Estimates for ideal, clean interfaces

P63/mmc Hf(0001) deposited on Fm-3m TiC(100)
functional: estimated r2SCAN+rVV10
work of separation: 3.7 J/m²

R-3m NaYS2(0001) deposited on Pmmm KAuO2(001)
functional: estimated r2SCAN+rVV10
work of separation: 0.89 J/m²